Compound; Space group; Functional; Effective mass of a hole (m*_h) [mₑ]
orthorhombic KNiIrN₄; Imma, orthorhombic; ML-r²SCAN+U; 1.33
tetragonal Sr₃CdF₈; I4/mmm, tetragonal; ML-r2SCAN meta-GGA; 4.8